Task: estimate the ML-r2SCAN+rVV10 result for Pm-3m Ba3SnO(111) on P63/mmc NbSe2(0001).
Answer: minimum interfacial distance 2.93 Å